Estimated by a model fitted to DFT

We ran ML-r²SCAN+rVV10 on I4/mcm Ta5Si3(110) on P-1 HfZrO4(101) [baddeleyite (-101)] (remark: this method failed a lab check: work of separation) and found that its work of separation is 2.3 J/m².
We ran ML-r²SCAN+rVV10 on I41/amd Mo2N(101) on Cmcm YGe(001) and found that its work of separation is 3.12 J/m².